Learned estimates of DFT results for possibly hypothetical materials (not simulated directly)

With ML-DD-RSH-CAM, we obtain for a S-site vacancy in Ra₃S₈V₂ (space group #166) (remark: further charges may be stable) a (+/0) thermodynamic transition level above the valence band edge of 2.37 eV. With ML-r2SCAN+rVV10 with HSE06 band edges, we obtain for Sn incorporated on the In sublattice in As₄CdGeIn₂ (space group #121) (remark: further charges may be stable) a (+/0) thermodynamic transition level above the valence band edge of 0.46 eV. With ML-hybrid DFT (HSE06), we obtain for F incorporated on the S sublattice in ordered Ge₀.₅Si₀.₅S₂ (space group #82) (remark: further charges may be stable) a (+/0) thermodynamic transition level above the valence band edge of 1.84 eV. With ML-hybrid DFT (HSE06), we obtain for Fe on Al's site in Al2O3 (space group R-3c) (remark: further charges may be stable) a (+/0) thermodynamic transition level above the valence band edge of 1.09 eV. Calculations on Y on the N site in zinc-blende NY with ML-r2SCAN with HSE06 band edges (remark: further charges may be stable) yield a (+/0) thermodynamic transition level above the valence band edge of 2.39 eV. Calculations on F incorporated on the Se sublattice in CaSe (space group #225) with ML-DD-RSH-CAM (remark: further charges may be stable) yield a (+/0) thermodynamic transition level above the valence band edge of 3.37 eV. With ML-hybrid DFT (HSE06), we obtain for H at an interstitial site in GaO₅ScSi (space group #9) (remark: further charges may be stable) a (+/0) thermodynamic transition level above the valence band edge of 4.71 eV. Calculations on Ba on Ag's site in SrAgP (space group P63/mmc) with ML-r2SCAN with HSE06 band edges (remark: further charges may be stable) yield a (+/0) thermodynamic transition level above the valence band edge of 0.85 eV. With ML-hybrid DFT (HSE06), we obtain for Se incorporated on the As sublattice in Al₂As₄Sr₃ (space group #15) (remark: further charges may be stable) a (+/0) thermodynamic transition level above the valence band edge of 1.72 eV. With ML-r2SCAN with HSE06 band edges, we obtain for H at an interstitial site in BP (space group #216) (remark: further charges may be stable) a (+/0) thermodynamic transition level above the valence band edge of 1.15 eV. Calculations on H at an interstitial site in β-BiNbO₄ with ML-hybrid DFT (HSE06) (remark: further charges may be stable) yield a (+/0) thermodynamic transition level above the valence band edge of 3.23 eV. With ML-r2SCAN+rVV10 with HSE06 band edges, we obtain for a Ca interstitial in CaTe₂Zn (space group #8) (remark: further charges may be stable) a (+/0) thermodynamic transition level above the valence band edge of 2.03 eV. Calculations on Br on O's site in ScAl3O6 (space group Ia-3) with ML-r2SCAN with HSE06 band edges (remark: further charges may be stable) yield a (+/0) thermodynamic transition level above the valence band edge of 5.45 eV. Calculations on a Si interstitial in BaSe₅Si₂ (space group #2) with ML-r2SCAN with HSE06 band edges (remark: further charges may be stable) yield a (+/0) thermodynamic transition level above the valence band edge of 1.30 eV. With ML-r2SCAN with HSE06 band edges, we obtain for interstitial Co in RaCoO2 (space group Cmcm) (remark: further charges may be stable) a (+/0) thermodynamic transition level above the valence band edge of 1.79 eV. Calculations on Nb incorporated on the Hf sublattice in Ca₆HfO₈ (space group #225) with ML-hybrid DFT (HSE06) (remark: further charges may be stable) yield a (+/0) thermodynamic transition level above the valence band edge of 4.35 eV. Calculations on I incorporated on the S sublattice in Cs₃Fe₂Ni₃S₁₀ (space group #62) with ML-r2SCAN+rVV10 with HSE06 band edges (remark: further charges may be stable) yield a (+/0) thermodynamic transition level above the valence band edge of 0.77 eV. With ML-r2SCAN with HSE06 band edges, we obtain for Er incorporated on the Y sublattice in Al₇N₈Y (space group #8) (remark: further charges may be stable; 4f levels left out) a (+/0) thermodynamic transition level above the valence band edge of 0.53 eV. With ML-r2SCAN+rVV10 with HSE06 band edges, we obtain for Se on P's site in In4NP3 (space group P-43m) (remark: further charges may be stable) a (+/0) thermodynamic transition level above the valence band edge of 0.82 eV. With ML-r2SCAN with HSE06 band edges, we obtain for a Sc-site vacancy in As₄Ga₂ScY (space group #121) (remark: further charges may be stable) a (+/0) thermodynamic transition level above the valence band edge of 0.50 eV. Calculations on a Ta-site vacancy in AgKO₆Ta₂ (space group #155) with ML-hybrid DFT (HSE06) (remark: further charges may be stable) yield a (+/0) thermodynamic transition level above the valence band edge of 0.49 eV. Calculations on Sm on W's site in WSeS (space group R-3c) with ML-r2SCAN+rVV10 with HSE06 band edges (remark: further charges may be stable; 4f levels left out) yield a (+/0) thermodynamic transition level above the valence band edge of 0.01 eV. Calculations on S on the Mg site in ordered MgTe₀.₂₅S₀.₇₅ (space group #215) with ML-hybrid DFT (HSE06) (remark: further charges may be stable) yield a (+/0) thermodynamic transition level above the valence band edge of 0.77 eV. With ML-hybrid DFT (HSE06), we obtain for Br on Se's site in FeSe2 (space group Pnnm) (remark: further charges may be stable) a (+/0) thermodynamic transition level above the valence band edge of 0.74 eV.